Surrogate-model predictions

Compound	Space group	Case	Theory	Remark	Result
SiC	P63mc	As migration by the vacancy mechanism, 4H, on C's site, paired with a vacancy of C, charge -1	surrogate r2SCAN	-	migration barrier 3.83 eV
m-HfO₂	-	interstitial Mn atom neighboring an interstitial N atom	surrogate HSE06	shallow levels aren't counted	ε(7+/6+) − Ev 0.25 eV